Estimates, from a fitted model

For each compound: ML-estimated heat of formation [eV/atom]; ML-estimated Debye temperature θ_D [K]; ML-estimated total thermal conductivity [W/(m K)]
LiBrO3 (P213, No. 198) | -0.73, 328, 1.43
Ba3NiBi4C2O14 | -1.9, 264, 1.00
ErOBr | -3.3, 230, 3.73
In0.02B4.202Sb | -0.02, 710, 48.2
In2Cu | -0.08, 227, 108
GdIn2 | -0.58, 202, 12.9
ZrIn2Si6B2Co3 | -0.40, 495, 16.8
SeSb5 | -0.08, 189, 0.87
Dy3Bi3I3ClO7 | -2.2, 213, 1.03
Sr9Fe3N8 | -0.78, 317, 2.29
V13Yb | -0.02, 338, 13.6
CaBeF4 | -3.9, 434, 4.42
Na5AgSe12 | -0.57, 187, 0.70
CsAuBr4 | -0.9, 97.2, 0.391
Co0.6Mn0.4As2.92 | -0.21, 369, 3.72
CuCrF2 | -1.8, 311, 15.4
Nd(HS)3 | -1.0, 282, 1.42
Bi4Te3Cl6 | -0.71, 147, 0.65
H3WN3 | -0.15, 289, 3.72
Mn0.7Sr0.3O | -2.3, 452, 3.44
Lu3Pd4 | -1.0, 212, 21.5
LiCaSb | -1.0, 303, 2.97
CoB2O4 | -2.3, 813, 10.0
TcBi3Te8 | -0.16, 143, 1.08
Rb4MgCl6 | -2.3, 192, 0.81
Sr5As4 | -1.2, 234, 1.23
La4Si3 | -0.75, 249, 1.19
MgAl9Pd23 | -0.76, 325, 41.1
KBrO2Cl2 | -0.75, 161, 0.71
Fe2GeSiY2 | -0.64, 362, 3.10
BaTeTc2O9 (P21, No. 4) | -1.8, 251, 1.38
Mg2SiSe4 | -1.1, 283, 1.66